Calculated results with some random noise added

1. monoclinic ZrO2 (P21/c), pair made of an Y substitutional on Zr and an Y substitutional on Zr (Y_{Zr}–Y_{Zr}): approximate HSE06 transition level above valence band (0/-2) 0.78 eV
2. ZB GaAs, pair made of a missing Ga atom and an As-on-Ga antisite defect (v_{Ga}–As_{Ga}): approximate HSE06 (remark: As_Ga–v_Ga can rearrange into a lower defect) transition level above valence band (-1/-2) 1.22 eV
3. alpha-Al2O3 (R-3c), Si on Al's site next to Ti on Al's site: approximate HSE06 transition level above valence band (0/-1) 7.53 eV
4. 4H-SiC (P63mc), Cl on C's site: approximate HSE06 transition level above valence band (+2/+1) 1.87 eV
5. ordered Hf0.5Zr0.5O2 (Pc), pair made of a Si substitutional on Hf and a Sc substitutional on Hf (Si_{Hf}–Sc_{Hf}), alloy in an ordered configuration: approximate HSE06 transition level above valence band (0/-1) 1.2 eV
6. cubic Y2O3 (Ia-3), Si on Y's site next to Zr on Y's site: approximate HSE06 transition level above valence band (0/-1) 5.11 eV
7. cubic BN, pair made of a S substitutional on N and a S substitutional on N (S_{N}–S_{N}): approximate HSE06 transition level above valence band (+2/0) 4.49 eV
8. diamond cubic Si (Fd-3m), pair made of a S substitutional and an Au substitutional (S_{Si}–Au_{Si}): approximate HSE06 (remark: at or just beyond a band edge in HSE06) transition level above valence band (+2/+1) 0.12 eV
9. A-type La2O3, pair made of H at an interstitial site and a Hf substitutional on La (H_{i}–Hf_{La}): approximate HSE06 (remark: a level of Hf_La–H_i(-1) may be missing) transition level above valence band (0/-1) 4.97 eV